Surrogate-model predictions

* WSi2(001)/Os(0001) interface: estimated r2SCAN+rVV10 (remark: this method has passed no lab check, and failed one on pairs that react) separation work 4.66 J/m2
* Fm-3m Ni(100)/R-3m RbHoSe2(10-14) junction: estimated r2SCAN+rVV10 (remark: this method failed a lab check: work of separation) ideal work of separation (W_sep) 1.5 J/m2
* I41md TaAs(103) on P-3m1 La2O3(0001): estimated r2SCAN+rVV10 (remark: this method failed a lab check: work of separation) ideal work of separation (W_sep) 1.15 J/m2
* R-3m PtTe(0001)/I4/mmm Ba2HfS4(001) junction: estimated r2SCAN+rVV10 (remark: this method failed a lab check: work of separation) ideal work of separation (W_sep) 0.44 J/m2
* P4/mmm NbIr(110)/P6_222 TaGe2(10-10) junction: estimated r2SCAN+rVV10 ideal work of separation (W_sep) 3.84 J/m2
* P6_3/mmc Nb2GaC(0001)/P6_3/mmc K3Sb(0001) junction: estimated r2SCAN+rVV10 (remark: this method failed a lab check: work of separation) ideal work of separation (W_sep) 1.49 J/m2
* P41212 SiO2(101) on P63/mmc K3P(0001): estimated r2SCAN+rVV10 ideal work of separation (W_sep) 2.02 J/m2
* P6_3/mmc Tl(0001)/P6/mmm MgB2(10-11) junction: estimated r2SCAN+rVV10 ideal work of separation (W_sep) 1.11 J/m2
* P63/mmc Ta2AlC(0001) on R-3m CsICl2(01-12): estimated r2SCAN+rVV10 (remark: this method failed a lab check: work of separation) ideal work of separation (W_sep) 2.49 J/m2
* Fd-3m ZrW2(100) on P63/mmc Ti3AlC2(0001): estimated r2SCAN+rVV10 ideal work of separation (W_sep) 4.23 J/m2
* Pm-3m TmAu(110)/P3_221 SiO2(10-11) junction: estimated r2SCAN+rVV10 (remark: this method failed a lab check: work of separation) ideal work of separation (W_sep) 3.05 J/m2
* Fm-3m PbSe(100)/I4/mmm Ba2ZnN2(101) junction: estimated r2SCAN+rVV10 ideal work of separation (W_sep) 0.74 J/m2
* Pm-3n V3Ge(100)/P-62m Pd2Ge(10-10) junction: estimated r2SCAN+rVV10 ideal work of separation (W_sep) 3.83 J/m2
* Pnma TiSi(001)/Fd-3m YRh2(110) junction: estimated r2SCAN+rVV10 ideal work of separation (W_sep) 3.68 J/m2
* I4_1/amd WB(001)/Im-3m Na(100) junction: estimated r2SCAN+rVV10 ideal work of separation (W_sep) 1.38 J/m2
* Fm-3m Ag(110)/Fm-3m Co2MnGe(100) junction: estimated r2SCAN+rVV10 ideal work of separation (W_sep) 2.93 J/m2
* KBr(001)/Al3Sc(111) interface: estimated r2SCAN+rVV10 (remark: this method failed a lab check: a work of adhesion's change between two substrates) separation work 0.35 J/m2
* Pm-3m NbIr3(100)/Fd-3m Ge(110) junction: estimated r2SCAN+rVV10 (remark: this method failed a lab check: work of separation) ideal work of separation (W_sep) 4.21 J/m2
* MoC(10−11)/Rh(111) interface: estimated r2SCAN+rVV10 (remark: this method has passed no lab check, and failed one on pairs that react) separation work 4.59 J/m2
* Pm-3m Ca3SnO(110)/Pm-3m Ca3PN(110) junction: estimated r2SCAN+rVV10 ideal work of separation (W_sep) 2.04 J/m2
* P-43m Cu3TaTe4(110)/P4mm BaTiO3(110) junction: estimated r2SCAN+rVV10 ideal work of separation (W_sep) 0.72 J/m2
* YAlO3(001)/Ag(001) interface: estimated r2SCAN+rVV10 (remark: this method failed a lab check: a work of adhesion's change between two substrates) separation work 0.92 J/m2
* R-3m LaCuO2(01-12)/P6_3mc InN(11-20) junction: estimated r2SCAN+rVV10 ideal work of separation (W_sep) 1.03 J/m2
* Pm-3m ThTe(110) on P21/c Ba2TiO4(10-1): estimated r2SCAN+rVV10 (remark: this method failed a lab check: work of separation) ideal work of separation (W_sep) 1.33 J/m2